Machine-learning estimates, not calculations

| formula | space group | case | theory | remark | result |
|---|---|---|---|---|---|
| hafnon (hafnium(IV) silicate) | - | Cu$_{\mathrm{Si}}$–Be$_{\mathrm{Si}}$ pair | ML-estimated HSE06 hybrid DFT | shallow levels aren't counted | E(0/-1) - E$_{VBM}$ 1.45 eV |
| diamond cubic elemental silicon | Fd$\bar{3}$m | Co$_{\mathrm{i}}$–Co$_{\mathrm{i}}$ pair | surrogate HSE06 hybrid DFT | - | pair binding energy for p-type limit, E$_{F}$ = E$_{v}$ (positive = bound) -0.26 eV |
| m-zirconium(IV) oxide | - | B$_{\mathrm{Zr}}$–Ag$_{\mathrm{Zr}}$ pair | surrogate HSE06 hybrid DFT | - | pair binding energy for (Ag$_{\mathrm{Zr}}$-B$_{\mathrm{Zr}}$)′ formed from Ag$_{\mathrm{Zr}}$′ + B$_{\mathrm{Zr}}^{×}$ (positive = bound) 1.26 eV |
| Si2N2O | Cmc21 | Ge on Si's site next to a vacancy of N | ML-estimated HSE06 hybrid DFT | - | pair binding energy for (Ge$_{\mathrm{Si}}$-V$_{\mathrm{N}}$)′′′ formed from Ge$_{\mathrm{Si}}$′′ + V$_{\mathrm{N}}$′ (positive = bound) 0.39 eV |
| h-boron nitride | P6$_{3}$/mmc | Li$_{\mathrm{i}}$–V$_{\mathrm{N}}$ pair | surrogate HSE06 hybrid DFT | - | pair binding energy for (V$_{\mathrm{N}}$-Li$_{\mathrm{i}}$)$^{×}$ formed from V$_{\mathrm{N}}$′ + Li$_{\mathrm{i}}^{•}$ (positive = bound) 3.03 eV |
| cubic gallium monoarsenide | - | Mg$_{\mathrm{Ga}}$–F$_{\mathrm{As}}$ pair | estimated HSE06 hybrid DFT | - | pair binding energy for E$_{F}$ = E$_{v}$ + E$_{g}$/2 (positive = bound) 1.55 eV |
| w-aluminium nitride | - | Sc$_{\mathrm{Al}}$–Be$_{\mathrm{Al}}$ pair | ML-HSE06 hybrid DFT | - | pair binding energy for (Be$_{\mathrm{Al}}$-Sc$_{\mathrm{Al}}$)′ formed from Be$_{\mathrm{Al}}$′ + Sc$_{\mathrm{Al}}^{×}$ (positive = bound) 0.1 eV |
| cubic indium monophosphide | F$\bar{4}$3m | Sr$_{\mathrm{In}}$–Ca$_{\mathrm{In}}$ pair | estimated HSE06 hybrid DFT | - | pair binding energy for (Ca$_{\mathrm{In}}$-Sr$_{\mathrm{In}}$)$^{×}$ formed from Ca$_{\mathrm{In}}$′ + Sr$_{\mathrm{In}}^{•}$ (positive = bound) 0.39 eV |
| zinc blende cadmium(II) telluride | F$\bar{4}$3m | S hopping between interstitial positions, charge state +2 | estimated r2SCAN meta-GGA | - | migration barrier 0.65 eV |
| 3C-carborundum | F$\bar{4}$3m | Cu hopping between interstitial positions, charge state +2 | ML-HSE06 hybrid DFT | - | migration barrier 1.93 eV |
| 2H-MoS2 | P63/mmc | Cl on S's site next to interstitial S | surrogate HSE06 hybrid DFT | - | pair binding energy for neutral defects (positive = bound) 0.59 eV |
| tetragonal strontium titanium trioxide | - | pair made of K substituting for Ti and Sn substituting for Ti | ML-HSE06 hybrid DFT | - | pair binding energy for (K$_{\mathrm{Ti}}$-Sn$_{\mathrm{Ti}}$)′ formed from K$_{\mathrm{Ti}}$′ + Sn$_{\mathrm{Ti}}^{×}$ (positive = bound) 0 eV |
| corundum aluminum(III) oxide | R$\bar{3}$c | Hf hopping between interstitial positions, charge state 0 | ML-r2SCAN meta-GGA | - | migration barrier 2.25 eV |
| α-quartz silicon(IV) oxide | P3$_{2}$21 | H hopping between interstitial positions, charge state +1 | ML-predicted r2SCAN meta-GGA | - | migration barrier 0.48 eV |
| periclase (magnesium monoxide) | - | N$_{\mathrm{O}}$–Cd$_{\mathrm{Mg}}$ pair | surrogate HSE06 hybrid DFT | shallow levels aren't counted | E(0/-1) - E$_{VBM}$ 2.44 eV |
| hexagonal lanthanum sesquioxide | P$\bar{3}$m1 | Y$_{\mathrm{La}}$–P$_{\mathrm{La}}$ pair | ML-estimated HSE06 hybrid DFT | shallow levels aren't counted | E(0/-2) - E$_{VBM}$ 4.33 eV |
| zinc blende gallium(III) antimonide | F$\bar{4}$3m | K$_{\mathrm{i}}$–C$_{\mathrm{i}}$ pair | ML-estimated HSE06 hybrid DFT | - | pair binding energy for n-type limit, E$_{F}$ = E$_{c}$ (positive = bound) 0.95 eV |
| indium gallium zinc oxide | P2/m | Na$_{\mathrm{In}}$–Be$_{\mathrm{Ga}}$ pair, alloy with ordered site occupancy | ML-HSE06 hybrid DFT | shallow levels aren't counted | E(-1/-2) - E$_{VBM}$ 1.22 eV |
| wurtzite GaN | P63mc | Ba on Ga's site next to In on Ga's site | surrogate HSE06 hybrid DFT | shallow levels aren't counted | E(+1/0) - E$_{VBM}$ 0.62 eV |
| hafnium zirconate | Pc | Ge$_{\mathrm{Hf}}$–Fe$_{\mathrm{Hf}}$ pair, alloy with ordered site occupancy | ML-HSE06 hybrid DFT | shallow levels aren't counted | E(+2/+1) - E$_{VBM}$ 0.49 eV |
| α-beryllium monoxide | - | N$_{\mathrm{i}}$–S$_{\mathrm{O}}$ pair | ML-estimated HSE06 hybrid DFT | - | pair binding energy for (S$_{\mathrm{O}}$-N$_{\mathrm{i}}$)$^{×}$ formed from S$_{\mathrm{O}}^{×}$ + N$_{\mathrm{i}}^{×}$ (positive = bound) 0.5 eV |
| monoclinic hafnium(IV) oxide | - | W$_{\mathrm{Hf}}$–Ta$_{\mathrm{Hf}}$ pair | surrogate HSE06 hybrid DFT | shallow levels aren't counted | E(-2/-3) - E$_{VBM}$ 5.52 eV |
| anatase titanium(IV) oxide | I4$_{1}$/amd | diffusion of O-site F via O vacancies, charge state +3 | ML-r2SCAN meta-GGA | - | migration barrier 1.35 eV |
| β-gallium sesquioxide | C2/m | Se$_{\mathrm{O}}$–Al$_{\mathrm{Ga}}$ pair | surrogate HSE06 hybrid DFT | - | pair binding energy for E$_{F}$ = E$_{v}$ + E$_{g}$/2 (positive = bound) -0.14 eV |